{"formula": "Co2CuAl3", "sg": "P-3m1", "case": "neutral Cu vacancy, Cu-rich", "xc": "ML-DFT-r2SCAN", "E_form [eV]": 0.40}
{"formula": "In0.8125Ga0.1875As/AlP on GaAs(001)", "xc": "ML-HSE06 with spin–orbit coupling", "remark": "this method failed a lab check", "conduction band offset (AlP relative to In₀.₈₁₂₅Ga₀.₁₈₇₅As) [eV]": 0.28}